ML-DFT-HSE06 gives Na8HfSi6O18 (R-3m) an estimated band gap of 5.92 eV.

ML-DFT-HSE06 gives Sr2NbN3 (P1) an estimated band gap of 3.05 eV.

ML-DFT-HSE06 predicts that Rb2SmZnAs2 (P-4m2) (remark: 4f levels left out) has an estimated band gap of 0.00 eV.

ML-DFT-HSE06 predicts that Mg16Nb7ZnN23 (Amm2) has an estimated band gap of 2.26 eV.

ML-DFT-HSE06 predicts that NaCu2AsS4 (Pmn21) has an estimated band gap of 1.81 eV.

ML-DFT-HSE06 predicts that Cs2PtSb2S6 (P-3) has an estimated band gap of 1.78 eV.

ML-DD-r²SCANH with spin-orbit coupling predicts that YZn(PO4)(SO4) (P-1) has an estimated band gap of 8.84 eV.

ML-DD-RSH-CAM with spin-orbit coupling predicts that Tl2TeO6 (P321) has an estimated band gap of 1.99 eV.

ML-DD-r²SCANH with spin-orbit coupling gives ZnC5PO3NH6Br2 (P21/c) an estimated band gap of 5.94 eV.

ML-DFT-HSE06 predicts that Hf2Se3 (P-31c) has an estimated band gap of 0.00 eV.

ML-DFT-HSE06 predicts that C2H6N3O4PS (Cc) has an estimated band gap of 4.92 eV.

ML-DFT-HSE06 predicts that SrV2O2F8 (P622) has an estimated band gap of 5.61 eV.

ML-DFT-HSE06 gives KAgMn2Cl4 (I222) an estimated band gap of 3.57 eV.

ML-DFT-HSE06 predicts that Sr2NiMo2F14 (C2/c) has an estimated band gap of 2.45 eV.

ML-DFT-HSE06 gives Y2BeO4 (Fddd) an estimated band gap of 5.31 eV.

ML-DFT-HSE06 gives ZrTi2Sb3Rh3O18 (P-3m1) an estimated band gap of 2.64 eV.